ML estimates for real and hypothetical materials (not first-principles results):

Ti$_{3}$Sn/hafnium silicate stack, with 7 interfacial O atoms per nm² | ML-r²SCAN (remark: a learned potential made the glass; this method failed a lab check) | effective work function 4.18 eV
β-Al$_{0.75}$In$_{0.5}$Ga$_{0.75}$O$_{3}$–β-Al$_{0.25}$In$_{0.25}$Ga$_{1.5}$O$_{3}$ heterointerface, pseudomorphic on β-AlGaO$_{3}$(001) | an ML model of a dielectric-dependent hybrid + spin-orbit coupling (remark: this method failed a lab check) | hole barrier from the first layer into the second 0.12 eV
Li5 Nb1 O5 (C2/c) | ML-HSE06 | electronic permittivity 3.20
Sr2CoWO6 (P21/c), (10-1) surface, from the bulk band edges | ML-HSE06 | ionization potential 6.48 eV
orthorhombic barium titanate (100) with a hexagonal boron nitride (0001) overlayer | ML-r²SCAN+rVV10 with HSE06 band edges | valence offset (film less substrate) 0.73 eV
I41/a CaMoO4(112) on F-43m GaAs(110) | ML-r²SCAN+rVV10 (remark: this method failed a lab check) | work of separation 0.59 J/m²
Al7 Ni5 Y1 (Imm2) | ML-r²SCAN | bulk modulus 142 GPa
InVO$_{4}$ (indium vanadate) (P2$_{1}$/c), (010) face | ML-r²SCAN | surface energy 0.66 J/m²
Zn–Ge–In–O glass (21.1 at.% Zn, 17.9 at.% Ge, 1.6 at.% In and 59.3 at.% O) | ML-r²SCAN+rVV10 (remark: a learned potential made the glass) | density 5.03 g/cm³
Ni1 Si1 Y1 (P6$_{3}$/mmc) | ML-r²SCAN | bulk modulus 113 GPa
rhombohedral Ti$_{8}$C$_{5}$(01$\bar{1}$2) on top of half-Heusler niobium iron antimonide (100) | ML-r²SCAN+rVV10 with HSE06 band edges (remark: this method failed a lab check) | electron barrier 0.42 eV
C14H9Br2N3O3S (P-1) | ML-HSE06 | estimated band gap 3.14 eV